amorphous 34.8La₂O₃·32.6HfO₂·13.3Sc₂O₃·19.3ZrO₂; ML-r2SCAN+rVV10 (remark: a learned potential made the glass); average cation CN 6.46
amorphous Si85Ba15 oxynitride with 27% N; ML-r2SCAN+rVV10 (remark: a learned potential made the glass); average cation CN 4.52
amorphous Nb70Zr17Te13 oxide; ML-r2SCAN+rVV10 (remark: a learned potential made the glass); average cation CN 5.54
amorphous 78.2SiO₂·14.9Na₂O·6.9HfO₂; ML-r2SCAN+rVV10 (remark: a learned potential made the glass); average cation CN 4.40